Estimates only: a machine-learned model predicted what each named method would give, and no value below is a calculation or measurement. Some random noise has been added.

Note on the complex formed by an Y substitutional on Si and an Al substitutional on Si in zinc-blende Si0.5Ge0.5 (alloy in an ordered configuration): association energy (neutral pair from neutral constituents, positive if bound) with ML-predicted HSE06 hybrid DFT is 0.2 eV.
With ML-predicted HSE06 hybrid DFT, the sequential binding energy (energy with which the preformed neutral cluster holds one further neutral interstitial) for the molybdenum interstitial added to the dopant-decorated vacancy Se4V in diamond cubic Si (Fd-3m) is about 0.13 eV.
Estimated work of separation (relaxed separated slabs minus the joined interface, per unit area, with the impurity on its preferred side) for the Rh (001)/IrO2 (100) (rutile type) junction incorporating an amount of hydrogen equivalent to 1/3 ML (remark: this method has passed no lab check, and failed one on pairs that react) (ML-predicted r2SCAN+rVV10): 2.82 J m⁻².
If ML-predicted r2SCAN meta-GGA is used for Pt (111) on Al2O3 (11-20) (corundum structure) with chlorine at 8.4 atoms per nm² trapped beneath the film (remark: not checked against measurements), the resulting work of adhesion (energy per area to part the interface into relaxed surfaces, leaving the impurity where the energy is lower) is 0.1 J m⁻².
Note that the ML-predicted r2SCAN meta-GGA segregation energy (dopant energy at the best interface site minus that inside the semiconductor) for one tin atom in place of a host Si atom at an interface site in the Ir2Si/SiGe (001) stack (remark: an idealized interface) is -0.41 eV.
For the interface between Sb (0001) and YB6 (111) (calcium hexaboride type) containing an amount of magnesium equivalent to 1.29 ML (remark: not checked against measurements), the ML-predicted r2SCAN meta-GGA work of separation is about 0.61 J m⁻².
Estimated film-substrate work of separation (including relaxation, with the impurity remaining on the surface where it is more stable) for the V (110)-on-K-terminated KMgF3 (001) (cubic perovskite type) interface carrying chlorine impurities at 8.5e14 cm⁻² (remark: this method failed a lab check: a work of adhesion's change between two substrates) (ML-predicted r2SCAN+rVV10): 0.34 J m⁻².
In this work, the relaxed work of adhesion for AgMg (110) in contact with ScB2 (10-11) (aluminium diboride type) across an interface containing 8.4 atoms/nm² of sulfur (remark: this method has passed no lab check, and failed one on pairs that react) at the ML-predicted r2SCAN+rVV10 level is about 1.4 J m⁻².
Question: For Nb (110)/HfSi2 (111) (C49 type) with 14.0 oxygen atoms per square nanometre between film and substrate (remark: not checked against measurements), what is the interfacial work of separation in ML-predicted r2SCAN meta-GGA? Answer: 0.72 J m⁻².
Property: association energy (energy released on pairing) for neutral defects; system: a defect pair of a C interstitial and a Mg monovacancy in B1 MgO; ML-predicted HSE06 hybrid DFT value: 3.8 eV.
Note that the ML-predicted HSE06 hybrid DFT binding energy Eb (energy released on pairing) for neutral defects for Hf on Mo's site next to interstitial O in 2H-MoS2 (P63/mmc) is about 0.6 eV.
System: selenium substituting for Si at the interface that Si (001) forms with Hf2Cu (remark: an idealized interface); functional: ML-predicted r2SCAN meta-GGA; interfacial segregation energy (energy at the preferred interface site, taking the semiconductor interior as zero): -3.0 eV.
The binding energy (positive = bound) for neutral defects obtained with ML-predicted HSE06 hybrid DFT for P on O's site next to interstitial Zr in Cu2O (Pn-3m) is 1.22 eV.
Within the ML-predicted r2SCAN meta-GGA approximation, the segregation energy (minimum dopant energy over interface sites minus its energy within the semiconductor) for the hafnium interstitial in the interfacial region of Li/SiGe (001) (remark: an idealized interface) takes the value -2.1 eV.
The ML-predicted r2SCAN meta-GGA result for the interfacial work of separation of a film of V (110) on Ti5Si3 (10-10) (Mn5Si3 type) with 11.9 atoms/nm² of fluorine at the interface (remark: not checked against measurements) is 0.25 J m⁻².
The ML-predicted HSE06 hybrid DFT prediction for the binding energy of substitutional palladium on the Mo site as a nearest neighbour of an extra platinum atom on the monolayer in single-layer MoS2 (remark: all defects neutral) is 2.7 eV.
Note on a pair made of Al-site Ta and Ta at an interstitial site in corundum (aluminum oxide): E_bind for neutral defects (energy released on pairing) with ML-predicted HSE06 hybrid DFT is about 2.6 eV.
